# Machine-learning estimates (not simulated directly)

- Mo3CoP4 (space group Pnnm): ML-r²SCAN+rVV10 predicted energy band gap 0.00 eV
- Zn2Al2S5 (space group I-4m2), (100) surface: ML-r²SCAN+rVV10 E$_{surf}$ 0.69 J/m2
- triclinic Sr$_{13}$Pd$_2$ (space group P-1, No. 2): ML-r2SCAN meta-GGA formation enthalpy -0.17 eV/atom
- tetragonal KAlO$_2$ (space group I-42d, No. 122): ML-r²SCAN+rVV10 bulk modulus K 82 GPa
- rhombohedral CaZrN$_2$ (space group R3m, No. 160): ML-r2SCAN meta-GGA bulk modulus K 161 GPa
- monoclinic Fe$_6$RhPd$_3$ (space group C2/m, No. 12), (10-1) face: ML-r2SCAN meta-GGA WF 4.33 eV
- Ir(111) on CoSi2(110) (fluorite structure): ML-r²SCAN+rVV10 (remark: this method failed a lab check) W$_{sep}$ 4.69 J/m2
- junction between ZnCdSe (Zn fraction 0.6875) and SiGe (Ge fraction 0.84375) grown on Ge(110): ML-HSE06 + spin-orbit coupling (remark: this method failed a lab check) band offset VBM(Zn$_{0.6875}$Cd$_{0.3125}$Se) − VBM(Si$_{0.15625}$Ge$_{0.84375}$) -1.29 eV
- film of TiN(001) on SrHfO$_3$(001) (orthorhombic perovskite type): ML-r²SCAN+rVV10 with HSE06 band edges n-type SBH 1.29 eV
- junction between GaAsSb (Sb fraction 0.5) and In$_{0.5}$Al$_{0.5}$As$_{0.9375}$Sb$_{0.0625}$ grown on In$_{0.5}$Al$_{0.5}$As(001): ML-HSE06 + spin-orbit coupling (remark: this method failed a lab check) band offset VBM(GaAs$_{0.5}$Sb$_{0.5}$) − VBM(In$_{0.5}$Al$_{0.5}$As$_{0.9375}$Sb$_{0.0625}$) 0.56 eV
- orthorhombic Ba$_2$Ag$_2$Au$_3$ (space group Cmcm, No. 63): ML-r2SCAN meta-GGA ω$_p$ 3.12 eV
- MgAu4Hg2 (space group I4/mmm): ML-r2SCAN meta-GGA ρ(300 K) 13.0 uOhm cm